crystal; space group; case; theory; remark; result
CaCu2SnS4; I-42m, No. 121; (100) surface; ML-r2SCAN; -; ionization potential 5.4 eV
melt-quenched amorphous ZnO-SiO2-GeO2 (molar ratio 57:24:19); -; -; ML-r2SCAN; a learned potential made the glass; dielectric constant κ (static) 9
Sc6PtAu5; Immm, No. 71; -; ML-r2SCAN; -; estimated band-gap energy 0.0 eV
Lu6TeSe3S2; C2/m, No. 12; -; ML-HSE06; -; estimated band-gap energy 0.0 eV
Sr4As2N; I41/amd, No. 141; -; ML-r2SCAN; -; formation enthalpy -1.1 eV/atom
Mg2Pd6Te; P-62m, No. 189; (11-21) surface; ML-r2SCAN; -; work function Φ 4.5 eV
melt-quenched amorphous SrO-SiO2-TiO2 (molar ratio 42:41:17); -; -; ML-r2SCAN; a learned potential made the glass; estimated Eg (with band tails) 3.5 eV
Fm-3m Cu(111) on I-42d AgGaS2(101); -; -; ML-r²SCAN+rVV10; this method failed a lab check; interfacial work of separation 1.5 J/m2
monoclinic Pd5B2(11-1) deposited on fcc Co(100), fit 3; -; -; ML-r²SCAN+rVV10; this method failed a lab check; interfacial work of separation 3.6 J/m2
GaAs/In0.875Al0.0625Ga0.0625As on InP0.75Sb0.25(001); -; -; ML-HSE06 + spin-orbit coupling; this method failed a lab check; VBO (GaAs − In0.875Al0.0625Ga0.0625As) 0.3 eV
amorphous Pb92Ir8 oxide; -; -; ML-r²SCAN+rVV10; a learned potential made the glass; formation energy -1.2 eV/atom
La4AlFe2Ir7; F-43m, No. 216; -; ML-r2SCAN; -; G 43 GPa